Q: What does ML-PBEsol give for rhombohedral Mn₂GaCr₃Se₈ (manganese gallium chromium selenide) (R-3m)?
A: The magnetisation is 0.297 T.

Q: What does ML-r2SCAN give for BaCaAu2 (P4/mmm)?
A: The width of hyperbolic range is 0.000 eV.